Estimated by a model fitted to DFT

silicon, +2 state of interstitial Zr atoms / surrogate r2SCAN / migration barrier 1.95 eV
HfO2 in Pca21, Se interstitial, q = +4, polar orthorhombic / ML-r2SCAN / migration enthalpy 2.21 eV